Estimates, from a fitted model

Table. ML-estimated thermal conductivity [W/(m K)].
BaBiS3PbF | 0.71
K₅SiP₃ | 1.25
HfNiSb | 11.0
Zr0.9Y0.1O1.926 | 2.93
NaEuInSO6 | 3.16
SrCu₂S₂ (I4/mmm) | 1.44
AsMnSe3 | 3.41
CeMg₄Ge₁₂ | 10.7
KAlGe2O6 | 3.65
Cu1.8S0.98Se0.02 | 1.34
BaBe₂Sb₂ | 3.88
Cd₀.₄₂Hg₀.₅₈Se | 1.03
Zr1.0304B0.0896Ir0.98Sb0.9 | 5.4
CdPdCl6 | 1.27
LaTe₂SbS | 0.80
Al0.9In0.1As | 17.7